Formula	Space group	System	Functional	Result
N6Rh4Ru15Ti13 (111) surface	Pm-3m	-	ML-DFT (PBEsol)	surface energy 2.74 J m-2
CaO6V3	Immm	-	ML-DFT (r2SCAN)	estimated bandgap 0.00 eV
AgSi7	P63mc	neutral vacant Si site (Va_Si), under silicon-rich conditions	ML-DFT (r2SCAN)	defect formation enthalpy ΔH_f 2.07 eV
NaTiPdGa	F-43m	-	ML-DFT (r2SCAN)	formation energy per atom -0.33 eV/atom
B2Ba5Sb	I4/mcm	-	ML-DFT (r2SCAN)	plasma frequency 1.42 eV
As4BeGe2Zn	I-4	-	ML-DFT (r2SCAN)	optical dielectric constant 12.2
Al2InLa9	P4/mmm	-	ML-DFT (r2SCAN)	plasma frequency 3.25 eV
Ac3BiS3	R3c	neutral vacant S site (Va_S), under sulfur-rich conditions	ML-r²SCAN+rVV10	defect formation enthalpy ΔH_f 4.78 eV